* Al8O7Cl8 (Pmm2), (100) surface, from the bulk band edges: ML-HSE06 electron affinity χ 2.72 eV
* (010) Ga2MnO8Se surface (No. 65), from the bulk band edges: ML-HSE06 electron affinity χ 6.23 eV
* (311) molybdenum dinitride surface (No. 227), from the bulk band edges: ML-HSE06 electron affinity χ 4.80 eV
* (110) Ca2O8Po3 surface (No. 197), from the bulk band edges: ML-HSE06 electron affinity χ 2.45 eV